Estimates, from a fitted model

Columns: ML-estimated energy gap [eV]; ML-estimated ΔH_f [eV per atom]; ML-estimated Vickers hardness H_V [GPa]
FeS3Au 0.90 -0.31 2.61
F-43m Ga2Se0.26Te2.74 1.09 -0.55 2.62
CuS3 1.93 -0.10 2.72
Pnma Sn2SeS 0.96 -0.49 0.68
K3Nb2SbSe11 1.47 -0.80 1.17
Ba3P3Br0.1Cl0.9O10 6.89 -3.09 3.09
I-42m CaZrAg2Se4 1.44 -1.12 1.48
P0.9Si0.1 1.54 -0.12 5.6
K3In0.15Ga2.85Ge7Se20 2.33 -0.65 2.82
Ir3RuSe8 0.61 -0.43 5.1
Fm-3m K2AgBiBr3.89I2.11 2.15 -1.09 0.62
Cmcm Cs0.1Na1.9CuP 1.35 -0.42 2.13
Na0.25Li2.75Sb 1.52 -0.69 2.51
Na11Zn3Ge2S17Sb3 2.61 -0.97 1.90
Ni0.1Mg0.9F2 7.56 -3.66 4.45
Pna2_1 TaZnAgS4 1.68 -0.84 2.70